Surrogate-model predictions

We ran ML-r2SCAN+rVV10 on a Pd3S(110) [Cmcm]/LaCuO3(10-14) [R-3c] stack and found that its work of separation is 1.61 J/m². We ran ML-r2SCAN+rVV10 on a Cu(111) [Fm-3m]/HfW2(111) [Fd-3m] stack and found that its work of separation is 4.19 J/m². When a film of Sn(100) on polar orthorhombic hafnia-type ZrO2(100) is calculated with ML-r2SCAN+rVV10 (remark: this method failed a lab check: a work of adhesion's change between two substrates), the work of separation is 0.48 J/m². We ran ML-r2SCAN+rVV10 on a HfW2(110) [Fd-3m]/Ni(100) [Fm-3m] stack and found that its work of separation is 4.98 J/m².